1. Pm-3m HoTl(100)/F-43m AlP(110): ML-r²SCAN+rVV10 (remark: this method failed a lab check) work of separation 2.34 J m⁻²
2. orthorhombic scandium indium telluride ScInTe3 (#62), tellurium interstitial (Te_i), in the growth environment that most promotes this defect: ML-r²SCAN+rVV10 with HSE06 band edges (remark: further charges may be stable) defect formation energy at mid-gap 1.39 eV
3. Rb2MgI2Cl2 (I4/mmm): ML-r²SCAN+rVV10 (remark: without LO-TO splitting) top zone-centre optical mode 277 cm⁻¹
4. tetragonal intermetallic BaPrBi(001) slab (#129): ML-r²SCAN surface energy per unit area 0.27 J m⁻²